Machine-learning estimates, not calculations

Pnma BaCu2Se2(100) with a Fm-3m ThSe(100) overlayer | ML-predicted r2SCAN+rVV10 (remark: this method failed a lab check: work of separation) | work of separation 1.4 J/m²
P4/nmm LaCuOS(001) with a Pm-3m ZrRh3(110) overlayer | ML-predicted r2SCAN+rVV10 (remark: this method failed a lab check: work of separation) | work of separation 2.77 J/m²
F-43m NbRuSb(110) with a Pm-3m TlCl(110) overlayer | ML-predicted r2SCAN+rVV10 | work of separation 1.09 J/m²
Fm-3m K2SnCl6(110) with a P63/mmc Ru(0001) overlayer | ML-predicted r2SCAN+rVV10 (remark: this method failed a lab check: work of separation) | work of separation 0.81 J/m²